A fitted model's guesses for possibly hypothetical materials.

- silver scandium yttrium oxide Ag2ScYO4 (P-3m1, no. 164), Y-on-Ag antisite defect (YAg): ML-HSE06 (remark: further charges may be stable) (0/1+) thermodynamic transition level above the valence band edge 2.73 eV
- scandium indium sulfide Sc3InS6 (C2/c, no. 15), Te dopant on a S site (TeS): ML-DD-RSH-CAM (remark: further charges may be stable) (0/1+) thermodynamic transition level above the valence band edge 0.70 eV
- magnesium germanium nitride (R-3m, no. 166), Ge self-interstitial (Ge_{i}): ML-HSE06 (remark: further charges may be stable) (0/1+) thermodynamic transition level above the valence band edge 3.02 eV
- tetragonal sodium tetrahydridoborate (P42/nmc, no. 137), Be dopant on a B site (BeB): ML-r²SCAN with HSE06 band edges (remark: further charges may be stable) (0/1+) thermodynamic transition level above the valence band edge 2.36 eV